# ML estimates (not calculations)

When Y2GaTe (Cmcm) is calculated with ML-r2SCAN meta-GGA, the predicted E<sub>gap</sub> is 0.0 eV.